Estimated by a model fitted to DFT

ML-predicted r²SCAN+rVV10 predicts that Cu(111) on W2B(101) (CuAl2 structure) (remark: this method has passed no lab check, and failed one on pairs that react) has a W_sep of 3.9 J/m2.
ML-predicted r²SCAN+rVV10 gives SiC(110) (F-43m) covered by Er(0001) (remark: this method failed a lab check: work of separation) a W_sep of 3.7 J/m2.
ML-predicted r²SCAN+rVV10 gives TiW(111) [bcc (111)] covered by NbRh₃(100) a W_sep of 5.3 J/m2.
ML-predicted r²SCAN+rVV10 gives PbI₂(0001) [4H polytype] covered by Ti₆O(0001) (remark: this method failed a lab check: work of separation) a W_sep of 1.5 J/m2.
ML-predicted r²SCAN+rVV10 predicts that the fluorite-type CdF₂(111)/CuAu(101) interface (remark: this method failed a lab check: a work of adhesion's change between two substrates) has a W_sep of 0.7 J/m2.
ML-predicted r²SCAN+rVV10 gives the CuAl2-type W₂B(101)/Cd(0001) interface (remark: this method has passed no lab check, and failed one on pairs that react) a W_sep of 2.4 J/m2.
ML-predicted r²SCAN+rVV10 predicts that P63/mmc Mg(0001) on Pm-3n V3Ge(111) has a W_sep of 2.3 J/m2.
ML-predicted r²SCAN+rVV10 predicts that Th₃N₄(0001) covered by NaYS₂(10-11) has a W_sep of 0.8 J/m2.
ML-predicted r²SCAN+rVV10 gives I41/amd Sn(110) on R3m GeTe(11-20) (remark: this method failed a lab check: work of separation) a W_sep of 0.7 J/m2.
ML-predicted r²SCAN+rVV10 predicts that Fm-3m Co2FeAl(100) on Pnma ThS2(100) (remark: this method failed a lab check: work of separation) has a W_sep of 2.5 J/m2.
ML-predicted r²SCAN+rVV10 predicts that Cmcm ZrSi2(021) on R-3m PdCoO2(01-15) has a W_sep of 3.4 J/m2.
ML-predicted r²SCAN+rVV10 predicts that the matlockite-type BiOCl(001)/CuPd(110) interface (remark: this method failed a lab check: a work of adhesion's change between two substrates) has a W_sep of 0.6 J/m2.
ML-predicted r²SCAN+rVV10 predicts that TeO₃(01-12) covered by FePt(101) (remark: this method failed a lab check: work of separation) has a W_sep of 2.4 J/m2.
ML-predicted r²SCAN+rVV10 gives Cmmm Ta5B6(010) on Pm-3m MgAu(111) a W_sep of 2.9 J/m2.
ML-predicted r²SCAN+rVV10 predicts that Ti₂C(100) covered by Au(111) has a W_sep of 2.8 J/m2.
ML-predicted r²SCAN+rVV10 gives Fm-3m Th(111) on Pnma SrNbO3(010) a W_sep of 2 J/m2.
ML-predicted r²SCAN+rVV10 gives ZnPdF₆(01-12) covered by KYS₂(10-14) a W_sep of 0.9 J/m2.
ML-predicted r²SCAN+rVV10 gives Pm-3n Nb3Ge(100) on Pm-3m VRh3(110) a W_sep of 5.4 J/m2.
ML-predicted r²SCAN+rVV10 predicts that BaSnO₃(110) covered by Ti₃Se₄(10-10) (remark: this method failed a lab check: work of separation) has a W_sep of 2 J/m2.
ML-predicted r²SCAN+rVV10 gives PtSb(10-10) covered by TaN(10-11) (P-6m2) a W_sep of 2.7 J/m2.
ML-predicted r²SCAN+rVV10 predicts that CaZnF₄(112) covered by Rh₂P(111) (remark: this method failed a lab check: work of separation) has a W_sep of 0.8 J/m2.
ML-predicted r²SCAN+rVV10 gives TiGa₃(101) covered by SrSn(010) a W_sep of 1.2 J/m2.
ML-predicted r²SCAN+rVV10 predicts that NbPd₃(001) covered by ZrIr₃(100) has a W_sep of 7.5 J/m2.
ML-predicted r²SCAN+rVV10 gives Hf₃AlN(001) covered by Pt₃Si(10-1) a W_sep of 4.4 J/m2.
ML-predicted r²SCAN+rVV10 predicts that NbSb₂(10-1) covered by CoPt(101) has a W_sep of 2.2 J/m2.
ML-predicted r²SCAN+rVV10 gives BeTe(110) covered by Ta₂Se₃(10-1) (remark: this method failed a lab check: work of separation) a W_sep of 0.3 J/m2.
ML-predicted r²SCAN+rVV10 gives HfS₂(0001) covered by Sc₂C(0001) (remark: this method failed a lab check: work of separation) a W_sep of 2.2 J/m2.
ML-predicted r²SCAN+rVV10 gives Fd-3m ScNi2(110) on Pnma SrY2O4(001) (remark: this method failed a lab check: work of separation) a W_sep of 1.8 J/m2.
ML-predicted r²SCAN+rVV10 gives CdTe(100) covered by Cr₃Si(110) (remark: this method failed a lab check: work of separation) a W_sep of 2.6 J/m2.
ML-predicted r²SCAN+rVV10 predicts that CuSe₂(010) covered by TiW(110) [bcc (110)] has a W_sep of 3.7 J/m2.
ML-predicted r²SCAN+rVV10 predicts that Au(111) on WB(110) (α-MoB structure) (remark: this method has passed no lab check, and failed one on pairs that react) has a W_sep of 2.4 J/m2.
ML-predicted r²SCAN+rVV10 gives TlF₃(010) covered by Ga₄GeO₈(001) a W_sep of 1.3 J/m2.